Surrogate-model predictions

compound & functional & remark & work per unit area to separate the interface into two free surfaces [J/m²] \\
\hline
δ-Ni2Si(100) on a MAX-phase Ti2AlN(0001) substrate & ML-predicted r2SCAN+rVV10 & - & 4.9 \\
orthorhombic Y3Ge4(001) on a monoclinic LaTaO4(001) substrate & ML-predicted r2SCAN+rVV10 & this method failed a lab check: work of separation & 1.3 \\
tetragonal Ir3Si(001) on a rock-salt ErAs(100) substrate & ML-predicted r2SCAN+rVV10 & - & 3 \\
orthorhombic NbB(010) on a PbFCl-type CaHBr(001) substrate & ML-predicted r2SCAN+rVV10 & this method failed a lab check: work of separation & 0.4 \\